Machine-learning estimates, not calculations

compound; space group; system; method; remark; result
monoclinic HfO2; -; C_O substitutional defect with Li on the Hf sublattice as its nearest neighbour; surrogate HSE06; shallow levels aren't counted; ε(+3/+1) − E_V 2.36 eV
CaF2; -; Ge atom at an interstitial site in charge state 0, fluorite-type; ML-predicted r2SCAN; -; hopping barrier for long-range diffusion 0.85 eV
alpha-Al2O3; R-3c; complex of a carbon atom occupying an oxygen site and a beryllium interstitial; estimated HSE06; -; defect-pair binding energy for C_O(-2) + Be_i(0) → C_O–Be_i(-2) 0.78 eV
zinc-blende Si0.5Ge0.5; -; substitutional vanadium on the germanium site paired with lithium in an interstitial position, ordered alloy; surrogate DFT-HSE06; -; pairing energy (positive means attraction) for Fermi energy at the conduction band edge 0.63 eV